β-Ga2O3(-201)–TiIr interface | ML-r2SCAN with HSE06 band edges (remark: this method failed a lab check) | barrier height Φ_Bn: -0.13 eV
Si(001)–PdGa5 interface | ML-r2SCAN with HSE06 band edges (remark: this method failed a lab check) | barrier height Φ_Bn: 0.63 eV
Si(001)–RhPb2 interface, with Ir segregated at the interface | ML-r2SCAN with HSE06 band edges (remark: this method failed a lab check) | barrier height Φ_Bn: 0.67 eV
Si(111)–NbH2 interface | ML-r2SCAN with HSE06 band edges (remark: this method failed a lab check) | barrier height Φ_Bn: 0.37 eV
diamond(111)–Zr2Ni interface | ML-r2SCAN with HSE06 band edges (remark: this method failed a lab check) | barrier height Φ_Bn: 4.07 eV
H-terminated diamond(001)–HfSi interface | ML-r2SCAN with HSE06 band edges (remark: this method failed a lab check) | barrier height Φ_Bn: 4.76 eV
SrSi on diamond(110) | ML-r2SCAN with HSE06 band edges (remark: this method failed a lab check) | barrier height Φ_Bn: 3.91 eV
SiGe(110)–NbRh interface | ML-r2SCAN with HSE06 band edges (remark: this method failed a lab check) | barrier height Φ_Bn: 0.70 eV
Si(111)–FeSn interface | ML-r2SCAN with HSE06 band edges (remark: this method failed a lab check) | barrier height Φ_Bn: 0.44 eV
HfNi2Si2 on Ge(111) | ML-r2SCAN with HSE06 band edges (remark: this method failed a lab check) | barrier height Φ_Bn: 0.61 eV
diamond(111)–HfSi2 interface | ML-r2SCAN with HSE06 band edges (remark: this method failed a lab check) | barrier height Φ_Bn: 3.98 eV
diamond(110)–HfSi2 interface | ML-r2SCAN with HSE06 band edges (remark: this method failed a lab check) | barrier height Φ_Bn: 4.24 eV
O-terminated diamond(001)–PdCu interface | ML-r2SCAN with HSE06 band edges (remark: this method failed a lab check) | barrier height Φ_Bn: 2.70 eV
O-terminated diamond(001)–Co2Si interface | ML-r2SCAN with HSE06 band edges (remark: this method failed a lab check) | barrier height Φ_Bn: 3.17 eV
HfGa2 on ZnS(001) | ML-r2SCAN with HSE06 band edges (remark: this method failed a lab check) | barrier height Φ_Bn: 1.05 eV
N-terminated diamond(001)–HfMo2 interface | ML-r2SCAN with HSE06 band edges (remark: this method failed a lab check) | barrier height Φ_Bn: 3.47 eV